Machine-learning estimates, not calculations

Task: estimate the ML-estimated r2SCAN+rVV10 result for W(110) [Im-3m] grown on Th(100) [Fm-3m].
Answer: ideal work of separation 3.56 J/m²

Q: What does ML-estimated r2SCAN+rVV10 give for PtCoO2(0001) [R-3m] grown on KLaTe2(0001) [R-3m] (remark: this method failed a lab check: work of separation)?
A: The ideal work of separation is 1.07 J/m².

Task: estimate the ML-estimated r2SCAN+rVV10 result for Au(001)/Zr-terminated 211 MAX-structured Zr2SnC(0001) (remark: this method has passed no lab check, and failed one on pairs that react).
Answer: ideal work of separation 4.18 J/m²

Task: estimate the ML-estimated r2SCAN+rVV10 result for WC(11-20) [P-6m2] grown on Na(100) [Im-3m].
Answer: ideal work of separation 1.52 J/m²

Task: estimate the ML-estimated r2SCAN+rVV10 result for Pnnm Pd2B(101) on I4/mmm ZrH2(112).
Answer: ideal work of separation 3.15 J/m²

Task: estimate the ML-estimated r2SCAN+rVV10 result for HfRu(111) [Pm-3m] grown on BaSi2O5(100) [Pnma] (remark: this method failed a lab check: work of separation).
Answer: ideal work of separation 1.12 J/m²

Q: What does ML-estimated r2SCAN+rVV10 give for W(100) [Im-3m] grown on NbTe2(20-1) [C2/m]?
A: The ideal work of separation is 2.37 J/m².

Task: estimate the ML-estimated r2SCAN+rVV10 result for Pd4Se(100) [P-421c] grown on CaPdF6(01-12) [R-3] (remark: this method failed a lab check: work of separation).
Answer: ideal work of separation 1.19 J/m²